Estimates for ideal, clean interfaces

We ran ML-predicted r2SCAN+rVV10 on hexagonal TiB2(10-11)/cubic YAg(111) and found that its work of separation W_sep is 2.57 J m-2.
We ran ML-predicted r2SCAN+rVV10 on R-3c Zr3O(0001) on P6/mmm YB2(11-20) and found that its work of separation W_sep is 3.39 J m-2.